Surrogate-model predictions

Within ML-r2SCAN+rVV10, rock-salt InTe(100)/pyrochlore Gd2Ti2O7(100) (remark: this method failed a lab check: work of separation) is found to have an interfacial work of separation of 0.53 J/m2.

monoclinic Pt6Si5(001)/fcc Ni(111) was studied in ML-r2SCAN+rVV10, where its interfacial work of separation equals 4.16 J/m2.

Within ML-r2SCAN+rVV10, cubic YZn(100)/β-Mg2V2O7(010) (remark: this method failed a lab check: work of separation) is found to have an interfacial work of separation of 2.7 J/m2.

Within ML-r2SCAN+rVV10, β-W(100)/CsCl-type TmTl(100) is found to have an interfacial work of separation of 3.83 J/m2.